Crystal & Space group & Functional & Distance to the next valence band [eV] \\
\hline
As$_{3}$H$_{24}$C$_{27}$ClO$_{11}$ & I4$_{1}$/amd, no. 141 & ML-r2SCAN+rVV10 & 0.00 \\
CsYMgS3 & Pmc21 & ML-r2SCAN+rVV10 & 0.00 \\
zinc manganese aluminum selenide (ZnMnAl$_{4}$Se$_{8}$) & C2, no. 5 & ML-r2SCAN+rVV10 & 0.01 \\
Re$_{2}$Sb$_{4}$O$_{13}$ & P$\bar{1}$, no. 2 & ML-r2SCAN+rVV10 & 0.02 \\
Ag2B2Si3S & P21/c & ML-r2SCAN & 0.05 \\
Zn$_{5}$Se$_{4}$S & R3m, no. 160 & ML-r2SCAN+rVV10 & 0.00 \\
K$_{2}$AgZn(OCN)$_{5}$ & P$\bar{1}$, no. 2 & ML-r2SCAN & 0.01 \\
rubidium indium arsenide (Rb$_{3}$InAs$_{2}$) & Ibam, no. 72 & ML-r2SCAN+rVV10 & 0.02 \\